- CuY₃O₆ in No. 148: ML-HSE predicted band gap 2.52 eV
- Sr2RhTaO6 in P-3c1: ML-HSE predicted band gap 3.29 eV
- Ba₆LuTe₂O₁₀F₃ in No. 14: ML-HSE predicted band gap 4.40 eV
- ZrRuCo2 in R-3m: ML-HSE predicted band gap 0.00 eV
- Se₁₇H₁₃NO₃ in No. 2: ML-HSE predicted band gap 2.24 eV
- BaIrH₅ in No. 33: ML-HSE predicted band gap 3.54 eV
- Ca₂As₂O₇ in No. 115: ML-DD-r2SCANH predicted band gap 7.10 eV
- C10H12N6S2 in P21/c: ML-HSE predicted band gap 3.81 eV
- Cs₂Ge₂O₃ in No. 14: ML-HSE predicted band gap 2.92 eV
- ZrSnO₃ in No. 6: ML-DD-RSH-CAM with spin-orbit coupling predicted band gap 3.34 eV
- Cs₃Zn₃TeIO₆ in No. 187: ML-G0W0 with spin-orbit coupling predicted band gap 3.74 eV
- Tl₂FeMoO₆ in No. 148: ML-HSE predicted band gap 1.27 eV
- Si8In2Te in I212121: ML-HSE predicted band gap 0.78 eV
- Zn₃Ga₂N₄ in No. 194: ML-HSE predicted band gap 0.92 eV
- Ba₂SrCdSi₂P₂₀ in No. 82: ML-G0W0 with spin-orbit coupling predicted band gap 2.11 eV
- PbPa₂S₅ in No. 14: ML-HSE predicted band gap 0.79 eV